NaLiN2H4S2O6 (space group P21, #4) by ML-DFT-r2SCAN → effective mass of the electron polaron 1.23 m_e
MgIn2SnAs4 (space group I-42m) by ML-r²SCAN+rVV10 and r²SCAN → effective mass of the electron polaron 0.054 m_e
YAlS3 (space group Ama2, #40) by ML-r²SCAN+rVV10 and r²SCAN → effective mass of the electron polaron 1.20 m_e
In4S3Se3 (space group Cm, #8) by ML-r²SCAN+rVV10 and r²SCAN → effective mass of the electron polaron 0.197 m_e
sodium selenoantimonate (Na3SbSe4) (space group I-43m, #217) by ML-r²SCAN+rVV10 and r²SCAN → effective mass of the electron polaron 0.83 m_e
NaLi2Ga2O3(BO3) (space group Cmc21, #36) by ML-DFT-r2SCAN → effective mass of the electron polaron 0.79 m_e
YCuSnTe3 (space group Pnma, #62) by ML-r²SCAN+rVV10 and r²SCAN → effective mass of the electron polaron 0.61 m_e
KCuMoO4(OH) (space group Pnma, #62) by ML-DFT-r2SCAN → effective mass of the electron polaron 6.6 m_e
rutile-like manganese(II) dicyanamide by ML-DFT-r2SCAN → effective mass of the electron polaron 4.8 m_e
C6H26As2Mn3N8S6 (space group P-1) by ML-r²SCAN+rVV10 and r²SCAN → effective mass of the electron polaron 2.94 m_e
CaSe2O7 (space group P-1) by ML-DFT-r2SCAN → effective mass of the electron polaron 1.82 m_e
lithium scandate (LiScO2) (space group I41/amd, #141) by ML-DFT-r2SCAN → effective mass of the electron polaron 1.39 m_e
barium sulfate (BaSO4) (space group P21/c, #14) by ML-DFT-r2SCAN → effective mass of the electron polaron 1.22 m_e
SrCaAg4Ge2Se4S4 (space group Pnma, #62) by ML-r²SCAN+rVV10 and r²SCAN → effective mass of the electron polaron 0.284 m_e
Sr2ZnPb2O7 (space group P-421m) by ML-DFT-r2SCAN → effective mass of the electron polaron 0.49 m_e
As4SnSb2Se (space group I-42m, #121) by ML-r²SCAN+rVV10 and r²SCAN → effective mass of the electron polaron 0.201 m_e
HfTa2O7 (space group Pa-3) by ML-DFT-r2SCAN → effective mass of the electron polaron 1.24 m_e
MgP6Pd2Se6N8 (space group C2/c, #15) by ML-DFT-r2SCAN → effective mass of the electron polaron 1.79 m_e
Li2InBS4 (space group P31) by ML-DFT-r2SCAN → effective mass of the electron polaron 0.77 m_e
Y4AlSi4N9 (space group C2/c) by ML-DFT-r2SCAN → effective mass of the electron polaron 1.48 m_e
alpha-BaZn2P2 by ML-DFT-r2SCAN → effective mass of the electron polaron 0.42 m_e
BaZn2O3 (space group P4/mmm) by ML-DFT-r2SCAN → effective mass of the electron polaron 0.364 m_e
CaCuAg2F6 (space group P1, #1) by ML-DFT-r2SCAN → effective mass of the electron polaron 9.7 m_e
LiMg2AlSe4 (space group Cm, #8) by ML-r²SCAN+rVV10 and r²SCAN → effective mass of the electron polaron 0.288 m_e
niobium triselenide (NbSe3) (space group P-1, #2) by ML-r²SCAN+rVV10 and r²SCAN → effective mass of the electron polaron 0.48 m_e
CaAlAsO (space group P63mc, #186) by ML-DFT-r2SCAN → effective mass of the electron polaron 0.52 m_e
Ba2Y2Se2S3 (space group Pna21, #33) by ML-r²SCAN+rVV10 and r²SCAN → effective mass of the electron polaron 0.82 m_e
VPtSn (space group F-43m) by ML-DFT-r2SCAN → effective mass of the electron polaron 0.71 m_e
KTbO2 (space group Pnma) by ML-DFT-r2SCAN → effective mass of the electron polaron 1.19 m_e
Sr2YAsO6 (space group P21/c) by ML-DFT-r2SCAN → effective mass of the electron polaron 0.86 m_e
MgScAgSe2S (space group Cmcm, #63) by ML-DFT-r2SCAN → effective mass of the electron polaron 1.34 m_e
silver titanate (Ag2TiO3) (space group Immm, #71) by ML-DFT-r2SCAN → effective mass of the electron polaron 1.05 m_e